Neural-network predictions for real and hypothetical materials

## HfPd3/zinc sulfide (001) Schottky contact
ML-r²SCAN results
specific interfacial energy: 1.13 J/m2

## KHfO2F in P4/mmm
ML-r2SCAN+rVV10 results
G-modulus: 100 GPa

## Sr6Li5 in I-42m
ML-r²SCAN results
G-modulus: 5.7 GPa

## tetragonal V3B2 (100) on rhombohedral indium fluoride (0001), lattice match 2
ML-r2SCAN+rVV10 with HSE06 band edges results
remark: this method failed a lab check
φ_Bn: 0.23 eV

## melt-quenched amorphous Ge-S-Si-Se (18 at.% S, 15 at.% Si and 14 at.% Se, balance Ge)
ML-r2SCAN+D3 results
remark: a learned potential made the glass
formation energy: -0.10 eV/atom

## PtGa2/aluminum nitride (10-10) Schottky contact
ML-r²SCAN results
specific interfacial energy: 2.00 J/m2

## Pd20Sb7 in P2/m, (111) face
ML-r²SCAN results
workfunction: 4.62 eV

## Rb3Gd3NbIO8 in Pca21, interstitial O
ML-r2SCAN+rVV10 with HSE06 band edges results
remark: further charges may be stable
(0/1-) CTL above the VBM: 1.70 eV

## copper aluminum ditelluride (CuAlTe2) in P-42m, Te–Al exchange defect, charge: 0
ML-r²SCAN results
swap energy ΔE_swap for two nearby atoms: 3.67 eV

## lead (Pb) in P6_3/mmc, Sc at infinite dilution
ML-r2SCAN+rVV10 results
enthalpy of dissolution of the solute from its elemental form: -0.26 eV

## Al4P2Se3 in Cc
ML-r²SCAN results
estimated band-gap energy: 1.99 eV

## melt-quenched amorphous Si0.324C0.324N0.352:H (29 at.% H, mass density 2.413 g cm⁻³)
ML-r²SCAN results
remark: a learned potential made the glass
ε(0): 6.89

## ZnTcBr6 in R-3
ML-r2SCAN and HSE06 results
static dielectric constant ε_0: 8.5

## amorphous Sb22S46Se32
ML-HSE06 results
remark: a learned potential made the glass
estimated bandgap energy with band tails omitted: 1.73 eV

## CoNb3As4 in I-42m
ML-r²SCAN results
estimated band-gap energy: 0.00 eV

## interface of In0.375Al0.125Ga0.5As0.9375Sb0.0625 with GaAs0.5Sb0.5 (substrate: InP(001))
ML-HSE06+SOC results
remark: this method failed a lab check
conduction band lineup (second layer measured from the first layer): 0.31 eV

## Ca3CuGa2 in Cmmm
ML-r²SCAN results
estimated band-gap energy: 0.00 eV

## BaScAgS3 in C2/m
ML-HSE06 results
estimated band-gap energy: 1.40 eV

## ZrSe in P-3m1, (01-11) face
ML-PBEsol results
surface energy σ: 0.86 J/m2

## VPdCuP2 in Pmm2
ML-r2SCAN+rVV10 results
estimated band-gap energy: 0.00 eV

## nickel (111) coating on magnesium titanate (0001)
ML-r2SCAN+rVV10 results
remark: this method failed a lab check
reversible work per unit area to separate the interface into two free surfaces: 0.94 J/m2

## Fm-3m TiN(100) on I4/mmm Li2CN2(101)
ML-r2SCAN+rVV10 results
remark: this method failed a lab check
work per unit area to separate the interface into two free surfaces: 0.66 J/m2

## interface of In0.5Al0.125Ga0.375As with In0.5625Al0.4375As (substrate: InP(110))
ML-HSE06+SOC results
remark: this method failed a lab check
conduction band lineup (second layer measured from the first layer): 0.33 eV

## K6Dy3AsPO9 in C2/c
ML-r²SCAN results
CBM effective mass: 3.5 m₀